Surrogate-model predictions

Task: estimate the ML-predicted HSE06 result for the Be_In-S_O complex in InGaZnO4 (P2/m) (an ordered alloy).
Answer: reaction energy gain for Be_In(-1) + S_O(+2) → Be_In–S_O(+1) 1.85 eV

Q: What does ML-HSE06 give for K on Al's site next to Si on Al's site in rhombohedral LaAlO3?
A: The binding energy associated with K_Al(+2) + Si_Al(+1) → K_Al–Si_Al(+3) is 0.18 eV.

Task: estimate the ML-HSE06 result for a F_Ge substitution beside boron at a germanium site in SiGe, ordered as zinc blende (the real alloy is random).
Answer: fixed-charge binding energy (q = -2) -0.04 eV

Task: estimate the estimated HSE06 result for Mo on the Si sublattice next to F at an interstitial site in HfSiO4 (I41/amd).
Answer: complex binding energy for total charge +2 0.31 eV

Q: What does ML-estimated HSE06 give for B on C's site next to interstitial Cr in C (Fd-3m)?
A: The binding energy when E_F lies at the conduction band's bottom is 0 eV.

Task: estimate the estimated HSE06 result for Lu on the Ga sublattice and one H atom in an interstitial position on neighbouring sites in β-Ga2O3 (C2/m).
Answer: binding energy when E_F lies at the host's own trapped hole's level 0.1 eV

Q: What does surrogate HSE06 give for Al on Ga's site next to N on As's site in zinc-blende GaAs?
A: The binding energy (positive if they attract) (Fermi level at the conduction band's bottom) is 0.27 eV.

Task: estimate the surrogate HSE06 result for Ca on Zr's site next to Sn on Zr's site in monoclinic ZrO2 (P21/c).
Answer: binding energy for all-neutral constituents 0.41 eV

Task: estimate the ML-predicted HSE06 result for substitutional Li on the Al sublattice paired with Re substituting for Al in wurtzite AlN (P63mc).
Answer: binding energy (positive if they attract) (Fermi level at the conduction band's bottom) -0.75 eV

Task: estimate the ML-HSE06 result for the P_Ga-Se_N complex in wurtzite GaN (P63mc).
Answer: binding energy of the pair in charge state +1 0.96 eV

Q: What does ML-predicted HSE06 give for the Pd_Si-Li_i complex in silicon?
A: The binding energy with the Fermi level at the conduction band's bottom is 0.9 eV.

Task: estimate the ML-predicted HSE06 result for P on the O site next to Zn substituting for Ti in rutile TiO2.
Answer: reaction energy gain for P_O(+7) + Zn_Ti(-1) → P_O–Zn_Ti(+6) 1.34 eV